| crystal | symmetry | case | functional | remark | result |
|---|---|---|---|---|---|
| c-BN(001) contacted by V2Ga5 | - | - | ML-r2SCAN | - | interface energy per unit area 4.09 J m⁻² |
| promethium thallium carbide Pm3TlC | Pm-3m, cubic | (100) facet | ML-r2SCAN+rVV10 | - | electron work function 2.92 eV |
| tantalum oxide Ta5O8 | P4/m, tetragonal | - | ML-r2SCAN+rVV10 | - | modulus of elasticity in shear 91 GPa |
| AlZnAsO | R3m, rhombohedral | substitutional Sn impurity at the As site | an ML model of the study of a defect (r2SCAN, against HSE06's band edges, with one trapped carrier's self-interaction removed) | further charges may be stable | defect formation energy at mid-gap under the most favorable growth conditions 1.80 eV |
| NbTaP | Pnma | Nb and Ta on each other's sites, charge: 0 | ML-r2SCAN | - | close anti-site pair energy 0.37 eV |
| Sr2Li12EuIn3 intermetallic | P-6, hexagonal | - | ML-r2SCAN | - | plasma frequency 2.51 eV |
| SiO2 covered by Mo3Fe | - | - | ML-r2SCAN | a learned potential made the glass; this method failed a lab check | effective workfunction Φ_eff 4.07 eV |
| GaBr3O9 | P63, hexagonal | O self-interstitial | ML-HSE06 | further charges may be stable | charge-state transition level (+1/0) referenced to the VBM 1.80 eV |
| LaPtIn intermetallic | Pnma, orthorhombic | (001) facet | ML-PBEsol | - | electron work function 3.24 eV |
| Sc4Ag2GaCu intermetallic | R-3m, rhombohedral | - | ML-r2SCAN | - | modulus of elasticity in shear 37.4 GPa |
| Rh | P63/mmc, hexagonal | dilute solid solution of nickel | ML-r2SCAN | - | enthalpy of solution from the pure element 0.16 eV |
| lead telluride PbTe | Fm-3m, cubic | substitutional F impurity at the Te site | ML-DD-RSH-CAM | further charges may be stable | charge-state transition level (+1/0) referenced to the VBM 0.94 eV |
| C14H14Cl2CuN2 | P-1, triclinic | - | ML-HSE06 | - | predicted energy band gap 3.09 eV |
| La2Ru2Ag intermetallic | Cmmm, orthorhombic | - | ML-r2SCAN | - | bulk elastic modulus 79 GPa |
| Sn2(CH4N2S)(CN)2 | P21, monoclinic | - | ML-r2SCAN | - | bulk elastic modulus 11.7 GPa |
| Cs2WO6S | Pnma, orthorhombic | (101) facet | ML-r2SCAN | - | specific surface energy 0.20 J m⁻² |
| Ta6SeN2O6 | P-3m1, trigonal | - | ML-r2SCAN | - | average linear thermal expansivity at T = 300 K 5.9 ×10⁻⁶ K⁻¹ |
| strontium copper scandium sulfide SrCuScS3 | Cmcm, orthorhombic | Cu vacancy migration, ion charge: 1, path: the easiest | ML-HSE06 on a learned potential's paths | - | migration barrier 1.65 eV |
| bilayer Ta2PtS6 | - | - | ML-r2SCAN+rVV10 | this method failed a lab check | W_sep 0.342 J m⁻² |
| Cs2ISi | I-42m | (110) surface | ML-r2SCAN | - | specific surface energy 0.12 J m⁻² |
| KCl(001) (rock salt structure) with a Pb(111) overlayer | - | - | ML-r2SCAN+rVV10 with HSE06 band edges | - | Schottky barrier Φn 2.89 eV |
| bismuth zinc oxide BiZn8O7 | Cmmm, orthorhombic | (010) facet | ML-r2SCAN | - | specific surface energy 0.46 J m⁻² |
| strontium nickel titanium oxide SrNi3Ti4O12 | Im-3, cubic | - | ML-r2SCAN+U | - | ΔEf -2.71 eV atom⁻¹ |
| amorphous Si91Nb9 oxynitride with 85% N | - | - | ML-r2SCAN+rVV10 | a learned potential made the glass | density (d) 3.27 g/cm3 |